Estimates for ideal, clean interfaces

Compound, Functional, Remark, Result
Mo2N(001) (I41/amd)/Cs(110) (Im-3m), ML-estimated r2SCAN+rVV10, -, work of separation per unit area 0.8 J/m^2
Cd(0001)/Sc2O3(110) (bixbyite type) interface, ML-estimated r2SCAN+rVV10, this method failed a lab check: a work of adhesion's change between two substrates, interface separation energy 0.7 J/m^2